Crystal & Symmetry & Theory & Elastic stiffness constant C$_{44}$ [GPa] \\
\hline
hexagonal La$_{2}$Pd$_{2}$GeAs & P-6m2, #187 & ML-r2SCAN meta-GGA & 34.0 \\
Y5NbGa5Rh2 & C2/m & ML-r2SCAN meta-GGA & 53.3 \\
monoclinic Lu$_{2}$Ni$_{3}$Si$_{5}$ & C2/c, #15 & ML-r2SCAN meta-GGA & 98.5 \\
Ti3Nb2 & I4/mmm & ML-r2SCAN meta-GGA & 22.2 \\
monoclinic CuZr$_{2}$Ni$_{2}$ & C2/m, #12 & ML-r2SCAN meta-GGA & 50.1 \\
MgZn24In3Ga8 & Imm2 & ML-r2SCAN meta-GGA & 21.7 \\
orthorhombic PuScSi$_{2}$ & Pmc2$_{1}$, #26 & ML-r2SCAN meta-GGA & 65.8 \\
monoclinic C$_{16}$H$_{16}$N$_{2}$O$_{4}$Ca & P2/c, #13 & ML-r2SCAN+rVV10 & 7.2 \\
tetragonal Mn$_{3}$CrS$_{8}$ & I-4m2, #119 & ML-r2SCAN meta-GGA & 20.6 \\
hexagonal Nb$_{2}$MnCo$_{3}$ & P6$_{3}$/mmc, #194 & ML-r2SCAN meta-GGA & 62.9 \\
cubic Co$_{7}$Al & Im-3m, #229 & ML-r2SCAN meta-GGA & 143.2 \\
rhombohedral Y$_{8}$CoGeBi$_{2}$As & R-3m, #166 & ML-r2SCAN+rVV10 & 37.9 \\
monoclinic Cs$_{2}$LaGaTe$_{4}$ & Pc, #7 & ML-r2SCAN+rVV10 and r2SCAN & 7.2 \\
MgP2O4 & P42/mbc & ML-r2SCAN meta-GGA & 36.8 \\
tetragonal MnAu$_{6}$Al & I4/mmm, #139 & ML-r2SCAN meta-GGA & 43.2 \\
orthorhombic Y$_{3}$Li$_{4}$Ge$_{2}$Si$_{2}$ & Immm, #71 & ML-r2SCAN meta-GGA & 56.5 \\